Machine-learning estimates, not calculations

We ran surrogate r2SCAN+rVV10 on Nb(110) in contact with Ta-terminated ε-Fe2N-type Ta2N(0001) (remark: this method has passed no lab check, and failed one on pairs that react) and found that its W_sep is 5.5 J/m^2.

We ran surrogate r2SCAN+rVV10 on a film of Pm-3m HoRh(100) on Fm-3m Co2FeAl(111) and found that its W_sep is 4.6 J/m^2.